crystal & functional & remark & result \\
\hline
amorphous Al60Ti34Sb6 oxide & ML-r²SCAN & a learned potential made the glass & predicted electronic gap counting tail states 3.05 eV \\
amorphous Sb81Al19 oxide & ML-r²SCAN & a learned potential made the glass & predicted electronic gap counting tail states 2.47 eV \\
amorphous Ta40Si37Y23 oxynitride with 40% N & ML-r²SCAN & a learned potential made the glass & predicted electronic gap counting tail states 2.70 eV \\
As$_{0.15}$Sb$_{0.17}$Te$_{0.6}$S$_{0.08}$ glass & ML-r2SCAN+D3 & a learned potential made the glass & predicted band gap excluding tail states 0.97 eV \\
silicon magnesium oxynitride glass (Mg/(Si+Mg) = 0.16, N/(N+O) = 0.22) & ML-r²SCAN & a learned potential made the glass & predicted electronic gap counting tail states 3.75 eV \\
amorphous As60Al30Ta10 oxynitride with 28% N & ML-HSE & a learned potential made the glass & predicted electronic gap counting tail states 3.50 eV \\
amorphous Sb77Al19Y4 oxynitride with 35% N & ML-HSE & a learned potential made the glass & predicted electronic gap counting tail states 2.69 eV \\
aluminum lanthanum titanium oxynitride glass (La/(Al+La+Ti) = 0.34, Ti/(Al+La+Ti) = 0.05, N/(N+O) = 0.4) & ML-r²SCAN & a learned potential made the glass & predicted electronic gap counting tail states 2.64 eV \\
lanthanum silicon magnesium oxynitride glass (Si/(La+Si+Mg) = 0.26, Mg/(La+Si+Mg) = 0.18, N/(N+O) = 0.4) & ML-r²SCAN & a learned potential made the glass & predicted electronic gap counting tail states 2.62 eV \\
amorphous Sb19Si8As51Se22 & ML-r2SCAN+D3 & a learned potential made the glass & predicted band gap excluding tail states 1.31 eV \\
Si$_{0.3}$Sc$_{0.29}$Ta$_{0.23}$Al$_{0.18}$O$_{1.88}$ glass & ML-r²SCAN & a learned potential made the glass & predicted electronic gap counting tail states 4.01 eV \\
amorphous Si29S30Sb41 & ML-HSE & a learned potential made the glass & predicted band gap excluding tail states 1.71 eV \\
Sb$_{0.18}$Te$_{0.23}$S$_{0.59}$ glass & ML-r2SCAN+D3 & a learned potential made the glass & predicted band gap excluding tail states 1.12 eV \\
amorphous La59Si41 oxynitride with 12% N & ML-r²SCAN & a learned potential made the glass & predicted electronic gap counting tail states 3.64 eV \\
Ga$_{0.18}$Ge$_{0.49}$Si$_{0.04}$Te$_{0.29}$ glass & ML-r2SCAN+D3 & a learned potential made the glass & predicted band gap excluding tail states 1.26 eV \\
amorphous Si44Mo42Mg14 oxide & ML-HSE & a learned potential made the glass & predicted electronic gap counting tail states 4.16 eV \\